Estimated by a model fitted to DFT

Formula  Symmetry  System  Theory  Remark  Result
anatase TiO2  -  calcium–lithium defect pair (Ca_Ti–Li_i)  surrogate HSE  shallow levels aren't counted  transition level above valence band (+2/+1) 0.69 eV
AlAs  -  calcium hopping between interstitial positions, +2 charge state  surrogate r²SCAN  -  migration barrier 1.56 eV
Al2O3  C2/m  I migration by the vacancy mechanism, θ-phase, on O's site, paired with a vacancy of O, charge +3  ML-predicted HSE  -  migration barrier 2.75 eV
ferroelectric orthorhombic HfO2  -  lanthanum–lutetium defect pair (LaHf–LuHf)  estimated HSE  -  binding energy (positive if they attract) (La_Hf(+1) + Lu_Hf(-1) → La_Hf–Lu_Hf(0)) 0.71 eV
monoclinic ZrO2  P21/c, #14  aluminum–selenium defect pair (AlZr–SeO)  ML-estimated HSE  shallow levels aren't counted  transition level above valence band (+3/+1) 1.36 eV
rutile GeO2  P42/mnm  C on O's site next to S on O's site  ML-predicted HSE  shallow levels aren't counted  transition level above valence band (+1/0) 2.01 eV
CuAu-type In0.5Ga0.5As  -  magnesium–sulfur defect pair (MgIn–SAs), an ordered alloy  ML-estimated HSE  -  binding energy (positive if they attract) (Mg_In(-1) + S_As(+1) → Mg_In–S_As(0)) 0.56 eV
4H-SiC  -  migration of the In_Si–V_Si pair, -1 charge state  ML-HSE  -  migration barrier 4.89 eV